According to ML-r2SCAN meta-GGA, Al4Ni2O (Fd-3m) has a real part of the dielectric constant at a wavelength of 633 nm of 4.4.
At the ML-r2SCAN+rVV10 shifted to the HSE06 gap level, Na15Br13Cl3 (C2/m) shows a Δn(589 nm) of 0.0131.
At the ML-r2SCAN+U level, Ti3FeO7 (P2_1) (at 300 kelvin) shows a heat-capacity-weighted phonon–phonon linewidth in per cent of frequency of 3.07.
According to ML-r2SCAN meta-GGA, LaSb5 (Immm) has a v_t of 1.97 km s⁻¹.
At the ML-r2SCAN meta-GGA level, Sc2HfO5 (Pnma) shows an average acoustic velocity of 3.78 km s⁻¹.
According to ML-r2SCAN meta-GGA, ScPt2AlSi (P4/nmm) has a visible light transmittance of a 10 nm film of 34.2 %.
According to ML-r2SCAN shifted to the HSE06 gap with spin–orbit coupling, Rb3Ac2AlTe4Se2 (C2/m) has an index of refraction n for 589 nm light of 2.45.
According to ML-r2SCAN meta-GGA, CaYPd2 (Amm2) has an average acoustic velocity of 2.30 km s⁻¹.